Machine-learning estimates, not calculations

Compound & Symmetry & Case & Method & Remark & Result \\
\hline
wurtzite GaN & P63mc & Mg on Ga's site next to interstitial H & ML-predicted DFT-HSE06 & - & binding energy (neutral defects, positive if bound) 4.18 eV \\
4H-silicon carbide & - & N$_{i}$–Al$_{C}$ complex & ML-predicted DFT-HSE06 & - & binding energy ((Al$_{C}$-N$_{i}$)$^{×}$ formed from Al$_{C}^{×}$ + N$_{i}^{×}$, positive if bound) 1.41 eV \\
diamond cubic Si & Fd-3m & Se on Si's site next to interstitial Na & ML-estimated DFT-HSE06 & shallow levels aren't counted & (0/+) thermodynamic transition level above the valence band edge 1.06 eV \\
HfO2 & Pca21 & B on Hf's site next to Zr on Hf's site & surrogate DFT-HSE06 & shallow levels aren't counted & (0/+) thermodynamic transition level below the conduction band edge 5.29 eV \\
monoclinic zirconia & - & W$_{Zr}$–Mo$_{Zr}$ complex & estimated DFT-HSE06 & shallow levels aren't counted & (2-/-) thermodynamic transition level above the valence band edge 4.87 eV \\
fluorite calcium fluoride & - & Cu$_{i}$–W$_{Ca}$ complex & estimated DFT-HSE06 & - & binding energy ((W$_{Ca}$-Cu$_{i}$)$^{••}$ formed from W$_{Ca}^{•}$ + Cu$_{i}^{•}$, positive if bound) 0.19 eV \\
CuAu-type InGaAs$_{2}$ & - & Mn$_{i}$–Mg$_{In}$ complex, modeled as an ordered alloy & ML-DFT-HSE06 & - & binding energy (neutral defects, positive if bound) 1.09 eV \\
corundum (alumina) & - & Y$_{Al}$–Sc$_{Al}$ complex & ML-predicted DFT-HSE06 & - & binding energy (neutral defects, positive if bound) 0.11 eV \\
C54 titanium disilicide & Fddd, #70 & diffusion of Ti-site As via Ti vacancies & ML-estimated DFT-r2SCAN & - & migration barrier 3.8 eV \\
β-Si3N4 & P63/m & Lu on Si's site next to Zr on Si's site & estimated DFT-HSE06 & - & binding energy ((Lu$_{Si}$-Zr$_{Si}$)$^{•}$ formed from Lu$_{Si}^{•}$ + Zr$_{Si}^{×}$, positive if bound) 0.38 eV \\
rhombohedral LaAlO3 & R-3c & B on Al's site next to Ca on La's site & surrogate DFT-HSE06 & shallow levels aren't counted & (+/2+) thermodynamic transition level above the valence band edge 0.18 eV \\
germanium-I & - & Mn$_{i}$–N$_{Ge}$ complex & estimated DFT-HSE06 & shallow levels aren't counted & (0/+) thermodynamic transition level above the valence band edge 0.27 eV \\
α-quartz silica & - & O$_{i}$–Fe$_{Si}$ complex & ML-estimated DFT-HSE06 & - & binding energy (neutral defects, positive if bound) 1.6 eV \\
zinc-blende ZnSe & F$\bar{4}$3m, #216 & interstitial W diffusion, 2+ charge state & surrogate DFT-r2SCAN & - & migration barrier 0.86 eV \\
wurtzite ZnO & P63mc & Ag on Zn's site next to interstitial Cr & ML-estimated DFT-HSE06 & - & binding energy (Fermi energy at the valence band edge, positive if bound) 0.65 eV \\
2H-molybdenum disulfide & P6$_{3}$/mmc, #194 & V$_{S}$–B$_{Mo}$ complex & ML-DFT-HSE06 & shallow levels aren't counted & (2-/-) thermodynamic transition level above the valence band edge 0.74 eV \\